Values estimated by a neural network for real and hypothetical materials (not calculations).

According to ML-r²SCAN, tetragonal IrGe2 [I4/mcm] has a permittivity at 633 nm (ε1) of 1.5.
At the ML-r²SCAN level, tetragonal Ru2HfBC [P4/mmm] shows a permittivity at 633 nm (ε1) of 15.1.
According to ML-r²SCAN, monoclinic ZnCu2PtTi [P21/m] has a permittivity at 633 nm (ε1) of 3.3.
At the ML-r²SCAN level, rhombohedral Cl2NiAl3 [R-3m] shows a permittivity at 633 nm (ε1) of 5.5.
At the ML-r²SCAN level, monoclinic Al2Pd5Ir4 [C2/m] shows a permittivity at 633 nm (ε1) of -11.9.
At the ML-r²SCAN level, tetragonal Pd2CuRhCa [I-4m2] shows a permittivity at 633 nm (ε1) of -5.8.
According to ML-r²SCAN, rhombohedral In17Ba2 [R-3m] has a permittivity at 633 nm (ε1) of -29.4.
At the ML-r²SCAN level, orthorhombic Al2Nb3W [Fmm2] shows a permittivity at 633 nm (ε1) of 3.1.
At the ML-r²SCAN level, hexagonal GaAu2Mg3Y3 [P-62m] shows a permittivity at 633 nm (ε1) of -7.8.
According to ML-r2SCAN+rVV10, trigonal Y3P2Te [P-3m1] has a permittivity at 633 nm (ε1) of 6.8.
According to ML-r²SCAN, tetragonal Ru4ZrSc3 [I4/m] has a permittivity at 633 nm (ε1) of 6.7.
According to ML-r²SCAN, tetragonal PdMnSrAs2 [I-4m2] has a permittivity at 633 nm (ε1) of 4.0.
At the ML-r²SCAN level, Cd2In [Pnma] shows a permittivity at 633 nm (ε1) of -30.6.
According to ML-r²SCAN, monoclinic Al3GaZr3 [C2/m] has a permittivity at 633 nm (ε1) of 3.6.
At the ML-r²SCAN level, tetragonal CuCo3BaS6 [I-42m] shows a permittivity at 633 nm (ε1) of 3.8.
According to ML-r²SCAN, CaPt5Au7 [Imm2] has a permittivity at 633 nm (ε1) of -6.4.
At the ML-r²SCAN level, monoclinic Cu2Pt2Ti [C2/m] shows a permittivity at 633 nm (ε1) of 5.3.
According to ML-r²SCAN, orthorhombic Zn6Ag5Sr3 [Immm] has a permittivity at 633 nm (ε1) of -14.6.
According to ML-r²SCAN, tetragonal BiSn3Pt4Ca2 [P-4m2] has a permittivity at 633 nm (ε1) of -9.3.
At the ML-r²SCAN level, tetragonal Sn2Ni2Co [I4/m] shows a permittivity at 633 nm (ε1) of -0.5.
At the ML-r2SCAN+rVV10 level, hexagonal Mo3AsTe3 [P63/m] shows a permittivity at 633 nm (ε1) of 11.6.
At the ML-r²SCAN level, Y7O8 [Fm-3m] shows a permittivity at 633 nm (ε1) of -8.7.
According to ML-r²SCAN, tetragonal RhPt2B2 [I4/mmm] has a permittivity at 633 nm (ε1) of 3.7.
At the ML-r²SCAN level, cubic CeSi2 [Fd-3m] shows a permittivity at 633 nm (ε1) of -3.9.